Estimated by a model fitted to DFT

* P3221 SiO2(01-11) on P-3m1 BaMg2Bi2(0001): ML-r2SCAN+rVV10 work of separation 1.76 J/m²